## TlDy6S4 (Cmcm), (132) surface
ML-r2SCAN results
electron work function: 3.0 eV

## cubic ZnS (111)B contacted by hexagonal Co (10-10), coincidence cell 4
ML-r2SCAN+rVV10 with HSE06 band edges results
remark: this method failed a lab check
Schottky barrier height for electrons: 1.7 eV